Surrogate-model predictions.

We ran ML-r²SCAN+D4 on orthorhombic InSbS in Pbam and found that its bulk elastic modulus is 21.8 GPa. We ran ML-r²SCAN on triclinic C₉H₁₀HoNO₉ in P-1 (remark: 4f levels left out) and found that its estimated bandgap energy is 3.23 eV. We ran ML-r²SCAN+rVV10 on tetragonal Rb₂SCl₄ in I4/mmm and found that its effective mass of electrons is 0.98 m_0. When rhombohedral YScS₃ in R-3 is calculated with ML-r²SCAN, the estimated bandgap energy is 2.38 eV. We ran ML-r²SCAN on the Mn impurity in Al at T = 450 K and found that its free energy of grain boundary segregation is -0.10 eV. We ran an ML model of a dielectric-dependent hybrid+SOC on the β-Ga₁.₂₅Al₀.₇₅O₃/β-AlGaO₃ heterojunction on a (001) β-Al₀.₇₅Ga₁.₂₅O₃ substrate (remark: this method failed a lab check) and found that its conduction band offset (β-AlGaO₃ relative to β-Al₀.₇₅Ga₁.₂₅O₃) is 0.29 eV. When amorphous Sb62Ta38 oxynitride with 39% N is calculated with an ML model of a learned potential, the volumetric mass density is 6.09 g/cm^3. When monoclinic Ba(VO)₂(PO₄)₂ (010) in P2₁/c (from the bulk band edges) is calculated with ML-r²SCAN+U, the ionization potential is 6.24 eV.